Surrogate-model predictions

We ran estimated r²SCAN+rVV10 on I4/mmm Pt2Si(112) on F-43m GaP(100) (remark: this method failed a lab check: work of separation) and found that its W_sep is 1.89 J/m^2.
We ran estimated r²SCAN+rVV10 on Pnma MoO3(100) on R-3c PrAlO3(01-12) and found that its W_sep is 1.35 J/m^2.
We ran estimated r²SCAN+rVV10 on P4132 Ta3Al2C(110) on P-6m2 MoC(11-20) and found that its W_sep is 4.19 J/m^2.
When Pnma Co2Si(001) on Ibam V6Si5(010) is calculated with estimated r²SCAN+rVV10, the W_sep is 4.86 J/m^2.
When Cmcm HfGe2(001) on Pmmn Ag3Sn(001) is calculated with estimated r²SCAN+rVV10, the W_sep is 1.57 J/m^2.
When P21/m Nb2Se3(10-1) on Pm-3n V3Si(100) is calculated with estimated r²SCAN+rVV10, the W_sep is 2.01 J/m^2.
We ran estimated r²SCAN+rVV10 on P6/mmm NbB2(11-20) on P63/mmc Ti2GaC(0001) and found that its W_sep is 4.58 J/m^2.
We ran estimated r²SCAN+rVV10 on Pm-3m MgPd(111) on P63mc Ru7B3(0001) and found that its W_sep is 3.5 J/m^2.
We ran estimated r²SCAN+rVV10 on Amm2 BaTiO3(010) on Fm-3m K2Te(111) and found that its W_sep is 0.27 J/m^2.
When Pnma ZrGe(001) on P6/mmm ThNi2(0001) is calculated with estimated r²SCAN+rVV10, the W_sep is 3.6 J/m^2.
When Pm-3m HoRh(111) on P42/mnm MoO2(101) is calculated with estimated r²SCAN+rVV10, the W_sep is 2.97 J/m^2.
We ran estimated r²SCAN+rVV10 on Cmcm YGe(001) on I4/mmm TiGa3(001) and found that its W_sep is 2.09 J/m^2.
We ran estimated r²SCAN+rVV10 on Pm-3m ZrRu(100) on Pnnm PtGe2(101) and found that its W_sep is 3.84 J/m^2.
We ran estimated r²SCAN+rVV10 on Imma BaAg2(112) on P4/mmm TaRu(101) and found that its W_sep is 2.26 J/m^2.
We ran estimated r²SCAN+rVV10 on Pt3Sn(111) on top of ruthenium diboride-type OsB2(210) (remark: this method has passed no lab check, and failed one on pairs that react) and found that its W_sep is 3.06 J/m^2.
We ran estimated r²SCAN+rVV10 on P63/mmc InGaO3(11-20) on Pm-3m KMgH3(110) and found that its W_sep is 1.69 J/m^2.
We ran estimated r²SCAN+rVV10 on P42/nmc Nb4O5(100) on Pm-3m NbIr3(110) and found that its W_sep is 4.66 J/m^2.
We ran estimated r²SCAN+rVV10 on I4/mmm Gd2BiO2(101) on R-3 Pd20Te7(11-20) and found that its W_sep is 1.51 J/m^2.
When C2/m NbSb2(10-1) on Fm-3m Au(100) is calculated with estimated r²SCAN+rVV10, the W_sep is 1.55 J/m^2.
We ran estimated r²SCAN+rVV10 on Fm-3m LaH2(111) on 4H SiC(0001)B (remark: this method failed a lab check: work of separation) and found that its W_sep is 3.09 J/m^2.
We ran estimated r²SCAN+rVV10 on R-3c LaCuO3(11-20) on I4mm Pb2ZrTiO6(110) [perovskite (100)] (remark: this method failed a lab check: work of separation) and found that its W_sep is 1.7 J/m^2.
When R-3m CuInO2(01-12) on F-43m TaRuSb(110) is calculated with estimated r²SCAN+rVV10, the W_sep is 2.2 J/m^2.
When Fm-3m ZrB12(111) on P42/mnm CoGa3(111) is calculated with estimated r²SCAN+rVV10, the W_sep is 2.85 J/m^2.
When Pm-3m VIr3(110) on Fm-3m Cu(111) is calculated with estimated r²SCAN+rVV10, the W_sep is 3.95 J/m^2.
We ran estimated r²SCAN+rVV10 on I41/amd ScVO4(100) on F-43m AlSb(110) and found that its W_sep is 0.99 J/m^2.
When C2/m Hf2Te(001) on P6/mmm YGa2(0001) is calculated with estimated r²SCAN+rVV10, the W_sep is 1.6 J/m^2.
We ran estimated r²SCAN+rVV10 on Pm-3m ZrRu(110) on P-3m1 SnSe2(0001) (remark: this method failed a lab check: work of separation) and found that its W_sep is 2.81 J/m^2.
We ran estimated r²SCAN+rVV10 on R-3m Ti5Al2C3(0001) on I-42d ZnGeAs2(110) (remark: this method failed a lab check: work of separation) and found that its W_sep is 3.12 J/m^2.
We ran estimated r²SCAN+rVV10 on P63/mmc Ti2AlN(0001) on Cc Ga2Se3(010) (remark: this method failed a lab check: work of separation) and found that its W_sep is 2.77 J/m^2.
When P63/mmc Er(0001) on Fd-3m YPt2(111) is calculated with estimated r²SCAN+rVV10, the W_sep is 3.86 J/m^2.
When Pnnm CuSe2(010) on Cmc21 WP2(021) is calculated with estimated r²SCAN+rVV10, the W_sep is 0.53 J/m^2.
We ran estimated r²SCAN+rVV10 on P4/nmm SnO(001) on R-3m Ca2PI(10-14) and found that its W_sep is 0.31 J/m^2.